Estimates, from a fitted model

# ML-estimated compression modulus [GPa]; ML-estimated point of fusion [K]
SeGa2La, 70 1434
titanium gallium oxide (Ti0.98Ga0.02O2), 208 2006
Cd-Mg compound Cd0.86Mg0.14, 48.5 606
potassium cadmium bromide (K4CdBr6), 14.6 814
Yb2Be2GeO7, 171 2100
ZnMgAsF (#129), 68 1379
scandium zirconium fluoride (Sc0.3Zr0.4F3.7), 27.6 586
SrMg2As2, 48.6 1755
IrClN, 62 1065
rubidium indium germanide (RbInGe) (#216), 27.0 834
Cl0.44Hf0.56F2, 67 1153
Nb-Ti-Be compound Nb0.1Ti0.9Be12, 123 1827
Rb9InCo5O11, 41.1 1162
Rb2MgC2O6, 49.8 1017
SnGe6Se8, 27.9 757
holmium gallium boride (HoGa0.6B3.4), 175 2570
Nb5B4, 256 2970
Si3Ni5, 189 1448
InClO, 37.2 1362
cobalt boride (CoB4), 242 1800
DyCl1.5Br1.5 (#59), 18.6 1013
ScRh0.92Co0.08Al5, 110 1680
potassium chromium oxide (K4Cr2O5), 51 1383
indium chloride (InCl3), 13.4 681
Ni-Pd compound Ni0.2Pd0.8, 187 1573
Mo5SiGe2, 235 2157
InGeTe, 31.4 926
CdGa2H8, 10.2 288
Sn-Ru compound SnRu2, 204 1669
Bi12AsO20, 61 1133
Zr2.86N3.87O0.13, 213 2569
F, 4.01 78.0